| crystal | symmetry | system | theory | result |
|---|---|---|---|---|
| AuN₁₅ | No. 2 | (11̄1) face, from the bulk band edges | ML-r²SCAN+rVV10 | ionization energy 6.95 eV |
| BaCaGe3Au6 | P2/m | - | ML-r²SCAN | predicted band gap 0.00 eV |